Machine-learning estimates for possibly hypothetical materials (not calculations):

ML-r²SCAN+U+rVV10 run on SnOs7Br16Cl8 (P-1) finished: largest atomic moment = 0.51 μB
ML-r²SCAN+U run on orthorhombic Sr4MnTiO8 (Cmmm, orthorhombic) finished: largest atomic moment = 2.67 μB
ML-r²SCAN+rVV10 run on trigonal Tl3RuCl6 (P-31c, trigonal) finished: largest atomic moment = 0.71 μB
ML-r²SCAN+U+rVV10 run on monoclinic CoV2S6 (C2/m, monoclinic) finished: largest atomic moment = 1.06 μB